Machine-learning estimates, not calculations

| Formula | Functional | Work of separation [J m-2] |
|---|---|---|
| Pnma Nb2C(201) on C2/m TaSb2(10-1) | ML-estimated r²SCAN+rVV10 | 2.21 |
| trigonal SrSb₂O₆(112̄0) deposited on monoclinic Al₂O₃(100) | ML-estimated r²SCAN+rVV10 | 1.63 |